Estimates, from a fitted model

For each compound: ML-estimated energy gap [eV]; ML-estimated energy of formation [eV/atom]; ML-estimated bulk modulus [gigapascals]
Mg3MoP2O10 is 3.05 -2.73 92
RbPr2AgS4 is 2.12 -1.81 49.7
Si0.9Ge0.1C (space group P63mc) is 3.05 -0.32 215
Mg2TaN3 is 2.44 -1.32 174
LiBr0.99I0.01 is 7.27 -1.81 26.0
La0.85Nd0.15BS3 is 2.86 -1.56 57
La2PSnO6 is 3.38 -3.03 82
Cr2Te6Ge3 is 0.25 -0.25 39.7